# Values estimated by a neural network for real and hypothetical materials

With ML-r²SCAN+rVV10, we obtain for a SrMg(110) [Pm-3m]/Nb(111) [Im-3m] stack a contact potential of -0.91 eV.
With ML-r²SCAN+rVV10, we obtain for a V(110) [Im-3m]/MoO2(101) [P42/mnm] stack, lattice match 3 a contact potential of 1.35 eV.